# Learned estimates of DFT results for possibly hypothetical materials

[ML-r²SCAN+rVV10] Sr5Al2Bi6 (space group Pbam): shear modulus G = 21.9 GPa